Fr2AgEuI6 in Fm-3m | ML-hybrid DFT (HSE06) | estimated band gap 0.04 eV
C12H19BO4 in P-1 | ML-hybrid DFT (HSE06) | estimated band gap 4.67 eV
Y2MoO4(SeO3)2 in P2_1/c | ML-hybrid DFT (HSE06) | estimated band gap 4.57 eV
Cr2Sn2O7 in C2/c | ML-G0W0 with spin-orbit coupling | estimated band gap 3.17 eV
PtRh2 in R-3m | ML-hybrid DFT (HSE06) | estimated band gap 0.00 eV
C2PCl9 in R-3m | ML-hybrid DFT (HSE06) | estimated band gap 4.48 eV
NaSCN·2H2O in P-1 | ML-hybrid DFT (HSE06) | estimated band gap 5.64 eV
Cd3Cu2Fe2O5Po2 in I4/mmm | ML-GW (G0W0 from r2SCAN) | estimated band gap 0.18 eV
AgCd2InS4 in I-4 | ML-HSE06 with spin-orbit coupling | estimated band gap 1.67 eV
BiSn4PTe4 in Imm2 | ML-hybrid DFT (HSE06) | estimated band gap 0.00 eV
RbAsSe3 in P2_1 | ML-evGW0 | estimated band gap 2.50 eV
ScLaTeO6 in Pccm | ML-hybrid DFT (HSE06) | estimated band gap 5.05 eV